crystal, space group, case, theory, result
PuGdS₂, R-3m, -, ML-HSE06 hybrid DFT, predicted band gap 0.00 eV
Bi(SO4)Cl, P21/c, "(001) surface, from the bulk band edges", ML-HSE06 hybrid DFT, ionization energy 9.03 eV